According to ML-r2SCAN and HSE06, Li6MnS4 (P63mc) has an ionic dielectric constant of 4.49.

At the ML-DFT-r2SCAN level, lanthanum(III) formate (R3m, #160) shows an ionic dielectric constant of 4.6.

At the ML-DFT-r2SCAN level, SrBi2O4 (P21/c, #14) shows an ionic dielectric constant of 13.3.

At the ML-r2SCAN and r2SCAN+rVV10 level, CdSnSbP (I212121, #24) shows an ionic dielectric constant of 2.51.

At the ML-DFT-r2SCAN level, Ca5As3O12F (P63/m) shows an ionic dielectric constant of 7.6.

At the ML-DFT-r2SCAN level, Li6PO5I (P2, #3) shows an ionic dielectric constant of 4.47.

According to ML-DFT-r2SCAN, Sc2Sn2O7 (C2/m, #12) has an ionic dielectric constant of 9.0.

According to ML-DFT-r2SCAN, Ag3GeF7 (Cm, #8) has an ionic dielectric constant of 7.5.

At the ML-DFT-r2SCAN level, HgNb2O3(SbO4)2 (R-3c, #167) shows an ionic dielectric constant of 30.6.

According to ML-DFT-r2SCAN, dimagnesium silicate (P-3m1, #164) has an ionic dielectric constant of 4.7.

At the ML-DFT-r2SCAN level, CaMgAs2O7 (P-1, #2) shows an ionic dielectric constant of 6.7.

At the ML-DFT-r2SCAN level, Ag2Ge6O13 (C2/m, #12) shows an ionic dielectric constant of 8.0.

At the ML-DFT-r2SCAN level, Ag2Ca3F8 (Im-3, #204) shows an ionic dielectric constant of 6.2.

According to ML-r2SCAN and r2SCAN+rVV10, NbOF (P63mc, #186) has an ionic dielectric constant of 2.52.

At the ML-r2SCAN+U and HSE06 level, sodium manganese(II) phosphate (Pnma, #62) shows an ionic dielectric constant of 5.5.

At the ML-DFT-r2SCAN level, YCrN3 (I41/acd, #142) shows an ionic dielectric constant of 14.6.

According to ML-r2SCAN+rVV10 and HSE06, Cs2MnSe2 (Ibam, #72) has an ionic dielectric constant of 3.34.

According to ML-DFT-r2SCAN, Y2Ti2O5S2 (I4/mmm) has an ionic dielectric constant of 32.2.

At the ML-r2SCAN+U and HSE06 level, CrWBr6 (Ima2, #46) shows an ionic dielectric constant of 1.49.

According to ML-r2SCAN and r2SCAN+rVV10, Ga7InSb8 (F-43m, #216) has an ionic dielectric constant of 1.33.

According to ML-r2SCAN and HSE06, SnPuO4 (C2/m, #12) has an ionic dielectric constant of 10.7.

According to ML-r2SCAN+U and HSE06, neodymium hafnium oxide (Pc, #7) has an ionic dielectric constant of 22.7.

At the ML-DFT-r2SCAN level, SrYAgO3 (P21/m, #11) shows an ionic dielectric constant of 7.3.

At the ML-r2SCAN+U and HSE06 level, BaSrP2O7 (P-1, #2) shows an ionic dielectric constant of 5.9.